Estimated by a model fitted to DFT

With surrogate r2SCAN+rVV10, we obtain for Pd(001) on KCl(110) (rock salt structure) (remark: this method failed a lab check: a work of adhesion's change between two substrates) a work of separation of 0.65 J/m².
With surrogate r2SCAN+rVV10, we obtain for Pnma Ni2Si(101) on P63/mmc PtSb(10-10) a work of separation of 2.06 J/m².
Calculations on Pm-3m SrMg(111) on R-3m Bi2Te3(0001) with surrogate r2SCAN+rVV10 (remark: this method failed a lab check: work of separation) yield a work of separation of 1.65 J/m².
With surrogate r2SCAN+rVV10, we obtain for TaB2(10-12) on top of CuInO2(11-20) (remark: this method failed a lab check: work of separation) a work of separation of 2.52 J/m².
Calculations on AlF3(01-12) on top of KLaTe2(10-14) with surrogate r2SCAN+rVV10 yield a work of separation of 0.61 J/m².
With surrogate r2SCAN+rVV10, we obtain for Ir(110) on top of TiH2(112) a work of separation of 3.96 J/m².
With surrogate r2SCAN+rVV10, we obtain for V(110) on C-ended WC(0001) (tungsten carbide structure) (remark: this method has passed no lab check, and failed one on pairs that react) a work of separation of 9.37 J/m².
Calculations on Fd-3m LiGa(110) on Im-3m Fe(110) with surrogate r2SCAN+rVV10 yield a work of separation of 2.87 J/m².
With surrogate r2SCAN+rVV10, we obtain for cubic CdS(100) on top of RbI(100) a work of separation of 0.33 J/m².
Calculations on Ni2Si(100) on top of PbTe(100) with surrogate r2SCAN+rVV10 (remark: this method failed a lab check: work of separation) yield a work of separation of 1.66 J/m².
With surrogate r2SCAN+rVV10, we obtain for InP(111)A on top of RbSmSe2(0001) a work of separation of 0.32 J/m².
With surrogate r2SCAN+rVV10, we obtain for CsAu(110) on top of cubic GeTe(111) a work of separation of 0.67 J/m².
With surrogate r2SCAN+rVV10, we obtain for I4/mmm Y2BiO2(001) on Cmc21 Bi2GeO5(100) (remark: this method failed a lab check: work of separation) a work of separation of 2.99 J/m².
With surrogate r2SCAN+rVV10, we obtain for PbCl2(001) on top of TiS2(0001) a work of separation of 0.29 J/m².
Calculations on Pbam Y4C5(110) on P63mc CuI(11-20) with surrogate r2SCAN+rVV10 (remark: this method failed a lab check: work of separation) yield a work of separation of 1 J/m².
Calculations on Pm-3m YAg(110) on R-3c Zr3O(10-11) with surrogate r2SCAN+rVV10 yield a work of separation of 2.63 J/m².